Estimated by a model fitted to DFT

Cu2O (Pn-3m), Fe at a site normally held by Cu paired with one Zn atom in place of a host Cu atom at nearest-neighbour distance by estimated HSE06 → energy gain upon Fe_Cu(0) + Zn_Cu(+1) → Fe_Cu–Zn_Cu(+1) 0.21 eV
silicon, extra Cl atom between lattice sites paired with an interstitial Cu atom at nearest-neighbour distance by ML-estimated HSE06 → binding energy (positive if they attract) (Cl_i(+1) + Cu_i(+1) → Cl_i–Cu_i(+2)) -0.06 eV
wurtzite ZnO, extra Cr atom between lattice sites paired with the Mo_Zn substitutional defect at nearest-neighbour distance by surrogate HSE06 → binding energy associated with Mo_Zn(+3) + Cr_i(+2) → Mo_Zn–Cr_i(+5) -2.27 eV
w-AlN, manganese atom occupying an aluminum site paired with sodium at an aluminum site by ML-predicted HSE06 → binding energy associated with Mn_Al(+1) + Na_Al(0) → Mn_Al–Na_Al(+1) 1.1 eV
Hf0.5Zr0.5O2 in hafnia's polar orthorhombic form, with Hf and Zr in alternate (001) planes, nearest-neighbour configuration of Cd occupying one Zr site and the As_Zr substitutional defect by ML-HSE06 → binding energy in the neutral charge state 3.35 eV
cubic BAs, C substituting for B directly beside Hf substituting for B by ML-HSE06 → defect-pair binding energy for C_B(+1) + Hf_B(+1) → C_B–Hf_B(+2) -0.15 eV
zinc-blende ZnS, Ta_Zn-H_i pair by ML-HSE06 → energy released by the reaction Ta_Zn(+1) + H_i(+1) → Ta_Zn–H_i(+2) -0.3 eV
bixbyite In2O3, nearest-neighbor pair of a C_i interstitial and a W_In substitution by estimated HSE06 → pair binding energy at total charge +1 1.76 eV
rutile SnO2 (P42/mnm), O at a site normally held by Sn as a nearest neighbour of Ti at a site normally held by Sn by ML-HSE06 → binding energy with the Fermi level at the valence band's top 0.52 eV
alpha-quartz SiO2, P_O-Cu_i pair by surrogate HSE06 → reaction energy gain for P_O(+2) + Cu_i(+2) → P_O–Cu_i(+4) -1.53 eV
hexagonal La2O3, K_La substitution beside Be on the La site by ML-HSE06 → complex binding energy, Be_La(-1) + K_La(0) → Be_La–K_La(-1) 1.17 eV
α-GaN, interstitial O directly beside O occupying one N site by ML-estimated HSE06 → binding energy for all-neutral constituents 1.36 eV
β-Ga2O3, Li on Ga's site next to Sr on Ga's site by ML-estimated HSE06 → binding energy (positive if they attract) (Li_Ga(0) + Sr_Ga(-1) → Li_Ga–Sr_Ga(-1)) 1.3 eV
4H-SiC (P63mc), complex of Cu replacing a Si atom and Pt on the C site by estimated HSE06 → binding energy (attraction positive) for Cu_Si(-2) + Pt_C(+1) → Cu_Si–Pt_C(-1) 3.09 eV
zircon-type ZrSiO4, Zn substituting for Si paired with Zn replacing a Zr atom by ML-predicted HSE06 → E_B (neutral) 1.1 eV
BN (F-43m), nearest-neighbor pair of a beryllium atom at an interstitial site and sulfur on the nitrogen site by estimated HSE06 → binding energy of the +1 complex 0.29 eV